Source of all values: a machine-learned model estimating the named method's output, not calculations or measurements. Some random noise has been added.

The entry for the nearest-neighbour pair of the S_Si substitutional defect and Li on a host lattice site in Si (remark: all defects neutral) records the ML-HSE06 defect-pair binding energy as 3.1 eV.
We consider Ni at an interstitial site held at the dopant-decorated vacancy N3V in germanium (remark: all defects neutral), for which the ML-HSE06 stepwise interstitial binding energy is 1.3 eV.
The short answer is that the ML-HSE06 binding energy (cost of moving the two defects far apart, all species neutral) for C at a site normally held by Si and interstitial Mn in adjacent positions in the SiGe, ordered as zinc blende (the real alloy is random) lattice is 1.2 eV.
With ML-r2SCAN, the bulk-to-interface segregation energy for interstitial O at the interface that Si(001) forms with Hf3Si2 (remark: an idealized interface) is -2.0 eV.
What does ML-HSE06 give for the association energy (energy released on pairing, with all species neutral) of the Mn_i defect paired with the vanadium-on-Si substitution at nearest-neighbour distance in SiGe (F-43m)? 1.6 eV.
Evaluating the segregation energy (energy change on moving the dopant from inside the semiconductor to its most stable interface site) for a single Sc interstitial at the plane of contact between LaRh2 and SiGe(001) (remark: an idealized interface) with ML-r2SCAN gives about -2.2 eV.
For Al(111) bonded to MoO2(010) (tugarinovite structure) with O at a dose of 1.1e15 cm^-2 in between (remark: not checked against measurements), the relaxed separation work expected from ML-r2SCAN is about 1.7 J/m2.
In the case of C on the N sublattice next to Cl at a site normally held by N in GaN (P63mc), the neutral binding energy (referenced to the two isolated neutral defects, positive if pairing is favoured) from ML-HSE06 is 3.4 eV.
The short answer is that the ML-r2SCAN+rVV10 relaxed separation work for a layer of Ga(010) on a substrate of rutile-type MgF2(110) with a sheet density of 8.4e14 F atoms per cm² sandwiched between them (remark: this method failed a lab check: a work of adhesion's change between two substrates) is 0.90 J/m².
